ErAs on H-terminated diamond(111) by ML-DFT-r2SCAN => interface energy per unit area 0.29 J/m²
ruthenium phosphide (RuP3) (#2), (1-22) surface by ML-RPBE => energy of adsorption of OH (GGA-RPBE) -0.25 eV